{"compound": "film of Ta(100) (Im-3m) on LaGaO3(110) (Pnma)", "method": "ML-r2SCAN+rVV10 with HSE06 band edges", "remark": "this method failed a lab check", "barrier height Φ_Bn [eV]": 1.59}
{"compound": "film of PtSi(100) (Pnma) on SmSF(001) (P4/nmm)", "method": "ML-r2SCAN+rVV10 with HSE06 band edges", "remark": "this method failed a lab check; 4f levels left out", "barrier height Φ_Bn [eV]": -0.09}
{"compound": "film of PrCd(110) (Pm-3m) on La2O3(110) (Ia-3)", "method": "ML-r2SCAN+rVV10 with HSE06 band edges", "remark": "this method failed a lab check; 4f levels left out", "barrier height Φ_Bn [eV]": 0.72}
{"compound": "P63/mmc Mg(10-10) on Pmn21 Ag3PS4(010)", "method": "ML-r2SCAN+rVV10 with HSE06 band edges", "remark": "this method failed a lab check", "barrier height Φ_Bn [eV]": 0.93}
{"compound": "Fm-3m ZrB12(100) on P4/nmm AcOBr(001)", "method": "ML-r2SCAN+rVV10 with HSE06 band edges", "remark": "this method failed a lab check", "barrier height Φ_Bn [eV]": 1.53}
{"compound": "film of Mo2N(001) (I41/amd) on NdPdBi(110) (F-43m)", "method": "ML-r2SCAN+rVV10 with HSE06 band edges", "remark": "this method failed a lab check; 4f levels left out", "barrier height Φ_Bn [eV]": 0.31}
{"compound": "I4/m Ti5Te4(110) on P-3m1 MgO2H2(0001)", "method": "ML-r2SCAN+rVV10 with HSE06 band edges", "remark": "this method failed a lab check", "barrier height Φ_Bn [eV]": 3.62}
{"compound": "Pm-3m CuAu3(111) on R-3c Cr2O3(0001)", "method": "ML-r2SCAN+rVV10 with HSE06 band edges", "remark": "this method failed a lab check", "barrier height Φ_Bn [eV]": 2.25}